HfAuAl in P-62m; ML-r2SCAN; incompressibility 152 GPa
Ba2BiSbO6(11-20) deposited on RuGe(100); ML-r2SCAN+rVV10 with HSE06 band edges; valence band offset ΔEv (positive if lower in RuGe) -1.4 eV
cubic Ni2InSn(110) slab in Fm-3m, no. 225; an ML model of the study of adsorption in HSE06 (starting from r2SCAN's structures); adsorption energy E_ads of O at the HSE06 level 0.9 eV
film of VSn2 on c-BN(110); ML-r2SCAN; interfacial energy 3.4 J/m^2